Properties predicted by machine learning for possibly hypothetical materials

## Bi8 Ge3 Se9 Te6 in No. 166
ML-r²SCAN results
estimated band gap: 0.58 eV

## Ag3 O4 P1 in No. 31
ML-r²SCAN results
valence-band hole effective mass: 2.15 m_0

## Bi1 In1 S3 in No. 36
ML-r²SCAN and r²SCAN+rVV10 results
ε∞: 8.5

## C10H8AuCl2N3O3 in No. 15
ML-r²SCAN+rVV10 results
valence-band hole effective mass: 6.0 m_0

## Be4 La3 Rh14 Y3 in No. 166
ML-r²SCAN results
heat of formation: -0.70 eV per atom

## Ba2 Bi1 Ca2 O8 Ta1 in No. 123
ML-r²SCAN results
ε∞: 4.69

## ZrRu2–AlP(001) interface
ML-r²SCAN with HSE06 band edges results
remark: this method failed a lab check
n-type barrier height: 0.52 eV

## Ti6V3Te2Se9 in Immm, (001) surface
ML-RPBE results
DFT (RPBE) adsorption energy for N*: 0.12 eV

## Cu1 Ni1 Sc2 in No. 216
ML-r²SCAN results
heat of formation: -0.29 eV per atom

## C2/m Y2Si2O7(110) on Pnma GeS(001), fit 2
ML-r²SCAN+rVV10 with HSE06 band edges results
valence-band offset (Y2Si2O7 minus GeS): -3.18 eV

## ordered Mg0.9375Zn0.0625S in No. 35
ML-HSE results
estimated band gap: 4.36 eV

## SnS2 monolayer in contact with Al(110)
ML-r²SCAN+rVV10 with HSE06 band edges results
remark: this method failed a lab check
n-type barrier height: 0.89 eV

## MgF2(101) (P4_2/mnm) deposited on BeSe(110) (F-43m)
ML-r²SCAN+rVV10 results
remark: this method failed a lab check
work of separation: 0.79 J/m^2

## Li3 S4 Y5 in No. 166
ML-r²SCAN results
K0: 58 GPa

## Cd1 In2 P4 Sn1(100) slab in No. 82
ML-r²SCAN+rVV10 results
ionisation energy: 5.26 eV

## Cu1 F5 K2 in No. 123
ML-r²SCAN results
remark: without LO-TO splitting
highest optical phonon frequency at Γ: 562 cm-1